In0.1875Ga0.8125As0.5625P0.4375/In0.1875Al0.625Ga0.1875As0.375Sb0.625 interface, coherently strained to (001)-oriented InP | ML-HSE06 + SOC (remark: this method failed a lab check) | electron barrier from the first layer into the second: 0.69 eV
GaAs/Si0.5625Ge0.34375Sn0.09375 interface, coherently strained to (001)-oriented Al0.125Ga0.875P | ML-HSE06 + SOC (remark: this method failed a lab check) | electron barrier from the first layer into the second: -0.51 eV
Al0.5In0.5As/Al0.4375Ga0.5625As0.25Sb0.75 interface, coherently strained to (001)-oriented InP | ML-HSE06 + SOC (remark: this method failed a lab check) | electron barrier from the first layer into the second: 0.51 eV
GaSb/Al0.3125Ga0.6875As0.0625Sb0.9375 interface, coherently strained to (001)-oriented InP | ML-HSE06 + SOC (remark: this method failed a lab check) | electron barrier from the first layer into the second: 0.04 eV
In0.3125Ga0.6875As0.1875Sb0.8125/In0.6875Ga0.3125As0.3125P0.6875 interface, coherently strained to (001)-oriented InAs | ML-HSE06 + SOC (remark: this method failed a lab check) | electron barrier from the first layer into the second: -0.27 eV
Sn0.09375Si0.90625/Si0.0625Ge0.84375Sn0.09375 interface, coherently strained to (001)-oriented Si0.75Ge0.25 | ML-HSE06 + SOC (remark: this method failed a lab check) | electron barrier from the first layer into the second: 0.31 eV
In0.0625Al0.5Ga0.4375As/Ga0.375Al0.625As interface, coherently strained to (001)-oriented AlP0.8125Sb0.1875 | ML-HSE06 + SOC (remark: this method failed a lab check) | electron barrier from the first layer into the second: -0.08 eV
In0.25Ga0.75As0.25P0.75/AlP0.4375As0.5625 interface, coherently strained to (001)-oriented Si0.5Ge0.5 | ML-HSE06 + SOC (remark: this method failed a lab check) | electron barrier from the first layer into the second: -0.30 eV
CdSe/Al0.75Ga0.25As0.25Sb0.75 interface, coherently strained to (110)-oriented Hg0.1875Mg0.8125Se | ML-HSE06 + SOC (remark: this method failed a lab check) | electron barrier from the first layer into the second: 1.12 eV
InAs0.8125P0.1875/In0.9375Ga0.0625As on InP(001) | ML-HSE06 + SOC (remark: this method failed a lab check) | electron barrier from the first layer into the second: -0.09 eV
Al0.875Ga0.125As0.6875P0.3125/Ge on AlAs0.0625P0.9375(001) | ML-HSE06 + SOC (remark: this method failed a lab check) | electron barrier from the first layer into the second: 0.24 eV
Ga0.9375In0.0625As/GaSb0.75P0.25 interface, coherently strained to (001)-oriented GaAs0.75Sb0.25 | ML-HSE06 + SOC (remark: this method failed a lab check) | electron barrier from the first layer into the second: 0.51 eV
Cd0.8125Zn0.1875S/Al0.625In0.375P interface, coherently strained to (001)-oriented In0.625Al0.375As | ML-HSE06 + SOC (remark: this method failed a lab check) | electron barrier from the first layer into the second: 0.45 eV
Ge0.15625Si0.84375/Ge0.5Si0.5 interface, coherently strained to (110)-oriented Si0.25Ge0.75 | ML-HSE06 + SOC (remark: this method failed a lab check) | electron barrier from the first layer into the second: 0.23 eV
AlP0.75As0.25/Al0.0625Ga0.9375As0.875P0.125 interface, coherently strained to (001)-oriented In0.25Al0.75As | ML-HSE06 + SOC (remark: this method failed a lab check) | electron barrier from the first layer into the second: 0.20 eV
Al0.0625Ga0.9375As0.4375Sb0.5625/CdSe0.8125S0.1875 interface, coherently strained to (110)-oriented InP | ML-HSE06 + SOC (remark: this method failed a lab check) | electron barrier from the first layer into the second: -0.59 eV
Ge/CdSe0.3125S0.6875 interface, coherently strained to (110)-oriented InP | ML-HSE06 + SOC (remark: this method failed a lab check) | electron barrier from the first layer into the second: 0.02 eV
Cd0.8125Zn0.1875Se/Zn0.125Cd0.8125Mg0.0625Se interface, coherently strained to (001)-oriented InP | ML-HSE06 + SOC (remark: this method failed a lab check) | electron barrier from the first layer into the second: 0.03 eV
Ga0.0625In0.9375P/Al0.6875In0.3125As interface, coherently strained to (110)-oriented GaSb | ML-HSE06 + SOC (remark: this method failed a lab check) | electron barrier from the first layer into the second: 0.38 eV
GaAs/AlSb0.1875As0.8125 interface, coherently strained to (110)-oriented GaAs | ML-HSE06 + SOC (remark: this method failed a lab check) | electron barrier from the first layer into the second: -0.05 eV
Ga0.875In0.125P/GaAs interface, coherently strained to (001)-oriented GaP | ML-HSE06 + SOC (remark: this method failed a lab check) | electron barrier from the first layer into the second: -0.06 eV
Ga0.0625Al0.9375Sb/InAs interface, coherently strained to (001)-oriented InP | ML-HSE06 + SOC (remark: this method failed a lab check) | electron barrier from the first layer into the second: -1.05 eV
Hg0.6875Zn0.1875Cd0.125Te/CdTe interface, coherently strained to (001)-oriented CdTe | ML-HSE06 + SOC (remark: this method failed a lab check) | electron barrier from the first layer into the second: 0.76 eV
Al0.375In0.625P/In0.6875Ga0.3125As0.3125P0.6875 interface, coherently strained to (001)-oriented GaAs | ML-HSE06 + SOC (remark: this method failed a lab check) | electron barrier from the first layer into the second: -0.49 eV